Estimates, from a fitted model

Columns: ML-estimated energy gap [electron-volts]; ML-estimated ΔH_f [eV/atom]; ML-estimated Young modulus [GPa]; ML-estimated bulk modulus B [GPa]
KLi8(B7O12)3, 6.92 -2.67 85 41.6
Tl0.6Ag0.4S, 1.27 -0.22 33.2 30.8
Ga2.7515In2.7515Cu0.892S7.605, 2.04 -0.77 61 51
HgS4Sc2, 1.68 -1.62 70 83
Al0.3In0.7Sb, 0.72 -0.18 61 49.7
Yb0.02Pb0.98Te, 0.34 -0.38 60 41.1
Ba2NdO6N, 3.50 -2.53 106 101
Cu2.06Zn1.02Ge0.5358Si0.0342Sn0.41Se4, 1.23 -0.46 70 64
F6HgPdRb2, 2.72 -2.17 48.7 56
CeTmS2.96O0.04, 1.34 -2.40 93 84
LiCrP2Se6, 1.08 -0.54 35.4 28.7
RbAlSe3, 2.28 -1.07 22.0 16.6
CsGe0.8Mn0.2I3, 1.77 -0.99 19.3 14.4
Ti0.12CuSn1.88S4, 0.88 -0.53 59 57
CsLa2ZnOF7, 6.77 -3.70 78 66
CsSn0.1Ge0.9I3, 1.61 -0.96 18.4 13.5
Zn0.85Cd0.15Se, 2.44 -0.84 70 62
EuAgBiSe3, 0.93 -0.96 51 42.7
BaCaSiS4, 4.07 -1.86 50.1 39.1
Dy0.06Tb1.94O3, 4.59 -3.85 168 146
Ga4Fe(SbO5)2, 2.50 -1.89 89 88
Sr2MgN2, 1.72 -0.76 91 70
Zn0.86Mg0.14S, 3.73 -1.14 81 74
MgSnO3, 4.58 -2.44 228 163